At the ML-r²SCAN level, InSnIrS2 (space group Cm) shows an energy spacing of the two uppermost valence bands of 0.394 eV.
At the ML-r²SCAN+rVV10 level, Ba2Al3GaTe4Se4 (space group P-1) shows an energy spacing of the two uppermost valence bands of 0.115 eV.